Task: estimate the ML-DFT (r2SCAN) result for AlGaN$_2$(10$\bar{1}$0) contacted by ZrNi.
Answer: interfacial energy per unit area (γ$_{int}$) -0.29 J/m²